Rough figures, taken from calculations and perturbed at random.

According to approximate r²SCAN, the ΔE_seg (deepest site) for Tl in the Ta matrix (T = 750 K) equals about 0.07 eV.
The table lists the approximate r²SCAN 3D migration barrier for Mo hopping between interstitial positions in GaP (gallium phosphide) (net charge 0) (remark: If the spin changes on the way, to 4 unpaired electrons, the barrier in r2SCAN could be as low as 1.72 eV; If the spin changes on the way, to 4 unpaired electrons, the barrier in HSE06 could be as low as 1.74 eV; If the spin changes on the way, to 2 unpaired electrons, the barrier in r2SCAN in the smaller cell could be as low as 2.10 eV) as about 2.39 eV.
Note that the approximate r²SCAN 3D migration barrier for Pd migration by the interstitial mechanism in CaF2 (Fm-3m, fluorite-type, charge 0) is about 0.72 eV.
As for Ti hopping between interstitial positions in rhombohedral LaAlO₃ (doubly positive) (remark: At the highest saddle the closed shell isn't the lowest electronic state; If the spin changes on the way, to 2 unpaired electrons, the barrier in r2SCAN could be as low as 0.64 eV; If the spin changes on the way, to 2 unpaired electrons, the barrier in HSE06 could be as low as 0.59 eV), the upper bound on the 3D migration barrier with approximate r²SCAN comes out at about 0.43 eV.
When the Na–Na complex (Na_{Ca}–Na_{Ca}) in fluorite CaF₂ is treated with approximate HSE, the pairing energy (neutral pair from neutral constituents, positive = bound) is about 0.3 eV.
In the case of silicon contacted by amorphous Ti₀.₅₀Si₀.₅₀ (sample 1) with Sn in place of Si at site 1 of plane 5 (4 neighboring Si atoms), the ΔE_seg (bulk reference) from approximate r2SCAN (VASP, relaxed) is about -0.02 eV.
Result for N on the O site (N_{O}) in bixbyite In₂O₃ (No. 206), approximate HSE level, metastable transition level ε(2+/+) measured from the VBM: about 1.6 eV.
The approximate PBE0 result for the pairing energy (Mg_{Zn}× + Zn_{Ga}× -> (Mg_{Zn}–Zn_{Ga})×, positive = bound) of the Mg–Zn complex (Mg_{Zn}–Zn_{Ga}) in InGaZnO₄ (indium gallium zinc oxide) (No. 10, ordered alloy) is 0.16 eV.
